Machine-learning estimates, not calculations

Ni3N(0001)/Pd(100) interface; ML-r²SCAN+rVV10; ideal work of separation (W_sep) 4 J/m^2
P42/mnm CrO2(100) on P63/m Ti3Se4(10-10); ML-r²SCAN+rVV10; ideal work of separation (W_sep) 2.3 J/m^2
FePt(001)/Sc2O2S(0001) interface; ML-r²SCAN+rVV10 (remark: this method failed a lab check: work of separation); ideal work of separation (W_sep) 1.7 J/m^2
PdTe2(0001)/Mo2N(001) interface; ML-r²SCAN+rVV10; ideal work of separation (W_sep) 1.9 J/m^2
I41/amd Sn(101) on I-42d CuGaSe2(103); ML-r²SCAN+rVV10 (remark: this method failed a lab check: work of separation); ideal work of separation (W_sep) 0.9 J/m^2
PdCoO2(0001)/TaB(001) interface; ML-r²SCAN+rVV10; ideal work of separation (W_sep) 5.4 J/m^2
DyCl3(001)/BaZrO3(100) interface; ML-r²SCAN+rVV10; ideal work of separation (W_sep) 0.4 J/m^2
I4/mmm In(101) on I41/amd LuPO4(100); ML-r²SCAN+rVV10 (remark: this method failed a lab check: work of separation); ideal work of separation (W_sep) 0.5 J/m^2
Dy(0001)/Sc4C3(110) interface; ML-r²SCAN+rVV10 (remark: this method failed a lab check: work of separation); ideal work of separation (W_sep) 2.6 J/m^2
TaS2(0001)/RuP2(010) interface; ML-r²SCAN+rVV10 (remark: this method failed a lab check: work of separation); ideal work of separation (W_sep) 0.7 J/m^2
TaAs(101)/TlBiTe2(0001) interface; ML-r²SCAN+rVV10 (remark: this method failed a lab check: work of separation); ideal work of separation (W_sep) 0.7 J/m^2
BaS(100)/TaRuSb(110) interface; ML-r²SCAN+rVV10; ideal work of separation (W_sep) 1 J/m^2